Surrogate-model predictions

o-HfO2 (space group Pca21), Zr substituting for Hf immediately neighbouring a single Lu atom replacing Hf
functional: ML-HSE06
binding energy for all-neutral constituents: -0.01 eV